# Output of a DFT surrogate for possibly hypothetical materials

ML-r2SCAN run on Co8V (I4/mmm, #139) finished: reflectance (633 nm) = 64.4 %
ML-r2SCAN run on AuZrN (I4/mmm, #139) finished: reflectance (633 nm) = 46.6 %
ML-r2SCAN run on Y2Mg2Bi3Ru9 (P4/mmm, #123) finished: reflectance (633 nm) = 59.0 %
ML-r2SCAN run on La2Co3PtSi4 (P-4m2, #115) finished: reflectance (633 nm) = 46.4 %
ML-r2SCAN+rVV10 run on Ac4GeBiTe2 (P2/m) finished: reflectance (633 nm) = 30.6 %
ML-r2SCAN run on Ba3BiN4 (Immm) finished: reflectance (633 nm) = 30.6 %
ML-r2SCAN run on CaNi2Zr4 (I4/mmm, #139) finished: reflectance (633 nm) = 55.1 %
ML-r2SCAN run on Sr8NiSn2 (Immm, #71) finished: reflectance (633 nm) = 47.9 %